Machine-learning estimates, not calculations

crystal  space group  system  functional  result
4H-SiC  P63mc  Cr atom at an interstitial site beside Au in place of one Si atom  ML-estimated HSE06  binding energy of the pair in charge state +1 2.29 eV
orthorhombic NiSi  -  Ag_Ni bound to a nearest-neighbour Ni vacancy  surrogate r2SCAN  diffusion barrier 2.46 eV